Calculated results with some random noise added

When migration of the Si_Mo–V_Mo pair in Mo [Im-3m, cubic] (bcc) is calculated with approximate r2SCAN meta-GGA, the migration energy (Em) for three-dimensional transport is 1.45 eV. When Zr on La's site next to a vacancy of La in hexagonal La2O3 [P-3m1] is calculated with approximate HSE06 hybrid DFT (remark: the host may rearrange around Zr_La–v_La(0); a level of Zr_La(0) may be missing; the host may rearrange around v_La(0)), the pair binding energy for neutral defects (positive if bound) is 4.6 eV. When substitutional calcium on the aluminum site neighboring substitutional magnesium on the aluminum site in α-Al₂O₃ is calculated with approximate HSE06 hybrid DFT, the (0/−) defect level above the top of the valence band is 1.39 eV. We ran approximate r2SCAN meta-GGA on nitrogen hopping between interstitial positions in GaP [F-43m, cubic] (zinc-blende, q=-1) and found that its migration energy (Em) for three-dimensional transport is 1.66 eV.